ML-HSE06 + spin-orbit coupling gives a Ga₀.₇₅Al₀.₂₅Sb/AlSb₀.₆₂₅As₀.₃₇₅ heterostructure, (001) orientation, at the in-plane lattice constant of InAs₀.₆₂₅Sb₀.₃₇₅ (remark: this method failed a lab check) an electron barrier from the first layer into the second of 0.1 eV.
ML-HSE06 + spin-orbit coupling gives a Ge₀.₈₇₅Si₀.₁₂₅/Si₀.₅₉₃₇₅Ge₀.₂₈₁₂₅Sn₀.₁₂₅ heterostructure, (001) orientation, at the in-plane lattice constant of Si₀.₅Ge₀.₅ (remark: this method failed a lab check) an electron barrier from the first layer into the second of -0.2 eV.
ML-HSE06 + spin-orbit coupling predicts that a Ga₀.₇₅In₀.₂₅Sb/In₀.₁₈₇₅Al₀.₁₂₅Ga₀.₆₈₇₅Sb heterostructure, (110) orientation, at the in-plane lattice constant of InAs (remark: this method failed a lab check) has an electron barrier from the first layer into the second of 0.1 eV.
ML-HSE06 + spin-orbit coupling gives an In₀.₃₇₅Al₀.₂₅Ga₀.₃₇₅As/In₀.₅₆₂₅Ga₀.₄₃₇₅P₀.₅Sb₀.₅ heterostructure, (001) orientation, at the in-plane lattice constant of GaSb (remark: this method failed a lab check) an electron barrier from the first layer into the second of 0.2 eV.